Machine-learned estimates follow: all values approximate what the named method would give, and none is a calculation or measurement. Some random noise has been added.

Next is an interface between NiSi2 and SiGe(001) containing N on a host lattice site (remark: an idealized interface), where ML-estimated r2SCAN puts the interface segregation energy (lowest-energy interface site minus semiconductor bulk site) at -1.5 eV.
Question: For interstitial Nb and Li on the Ge sublattice in adjacent positions in the SiGe (F-43m) lattice, what is the defect-pair binding energy (all species neutral, positive for attraction) in ML-estimated HSE06? Answer: 2.7 eV.
The table lists the ML-estimated r2SCAN separation energy per unit area (after relaxation, impurity kept on the side that minimizes the energy) for rock salt-type TaN(110) coated with TiN(001), with 1.8 atoms/nm² of O at the boundary (remark: not checked against measurements) as 1.32 J/m2.
With the ML-estimated r2SCAN functional, the dopant segregation energy for the As-on-Si substitution placed at the Rh2Si (Co2Si type)-on-Si(111) interface (remark: an idealized interface) works out to about -1.19 eV.
The ML-estimated r2SCAN number for the segregation energy (energy change on moving the dopant from inside the semiconductor to its most stable interface site) of the P-on-Ge substitution at the plane of contact between Cr3Ge (A15) and Ge(111) (remark: an idealized interface) is about -2.6 eV.
Within ML-estimated HSE06, the stepwise interstitial binding energy for an interstitial Ru atom bound to a monovacancy with one Zn substituted in its first shell in silicon (remark: all defects neutral) comes to 3.8 eV.
Evaluating the pair dissociation energy (energy needed to split the neutral pair into isolated neutral defects) for N at an interstitial site directly beside one Li atom in an interstitial position in rutile GeO2 with ML-estimated HSE06 gives 2.64 eV.
Within ML-estimated r2SCAN+rVV10, the interfacial work of separation for Cu(001) on rutile-type MgF2(110) with Zr at 1/2 monolayer coverage between them (remark: this method failed a lab check: a work of adhesion's change between two substrates) comes to 1.16 J/m².
The ML-estimated HSE06 result for the pairing energy (isolated neutral defects minus neutral pair, positive if bound) of the nearest-neighbour pair of the Se_Ge substitutional defect and an extra Na atom between lattice sites in SiGe, ordered as zinc blende (the real alloy is random) is 0.3 eV.
Using ML-estimated HSE06, we find that the neutral-pair binding energy for interstitial Pd and the Hf-on-Ga substitution in adjacent positions in the zinc-blende GaAs lattice is 1.12 eV.
For a system consisting of a defect pair in diamond with a single Be atom replacing C next to a substitutional Se atom, the ML-estimated HSE06 defect-pair binding energy (all species neutral, positive for attraction) is about 6.81 eV.
System: an interface holding H at 9.4 atoms per nm² between AgMg(110) and rutile-type IrO2(100) (remark: this method has passed no lab check, and failed one on pairs that react); functional: ML-estimated r2SCAN+rVV10; relaxed separation work: about 2.9 J/m2.
ML-estimated r2SCAN puts the segregation energy per atom (most stable interface position minus a position inside the semiconductor) for the F_i defect sitting between the Nb3Ge (A15) film and the Ge(110) surface (remark: an idealized interface) at about -0.8 eV.
For the work of separation for TiN(001) in contact with Ta2C(01-12) (anti-CdI2 structure) across an interface containing C at a dose of 8.8e14 cm^-2 (remark: this method has passed no lab check, and failed one on pairs that react), the ML-estimated r2SCAN+rVV10 value is 1.4 J/m².
ML-estimated r2SCAN+rVV10 puts the relaxed separation work for Cd(0001) bonded to LaOBr(001) (matlockite structure) with H at a coverage of 0.17 ML in between (remark: this method failed a lab check: a work of adhesion's change between two substrates) at 0.38 J/m².
Note on the Ir(111)/CaSnO3(001) (orthorhombic perovskite structure) boundary decorated with an amount of S equivalent to 0.21 ML (remark: this method failed a lab check: a work of adhesion's change between two substrates): impurity-modified work of separation with ML-estimated r2SCAN+rVV10 is 0.4 J/m2.
ML-estimated r2SCAN puts the relaxed separation work for Au(001) bonded to rock salt-type MgO(001) with F at an areal density of 3.8 nm^-2 in between (remark: not checked against measurements) at 0.7 J/m2.
